Estimated by a model fitted to DFT

Compound; Functional; Remark; Work of separation [J/m²]
Pt2B(0001) (P6_3/mmc)/OsP2(010) (Pnnm) interface; ML-predicted r²SCAN+rVV10; this method failed a lab check: work of separation; 3.45